At the ML-r²SCAN level, Ti₆In₂SnN₃ in Cmcm, #63 shows a spectral width of the hyperbolic regime of 0.000 eV.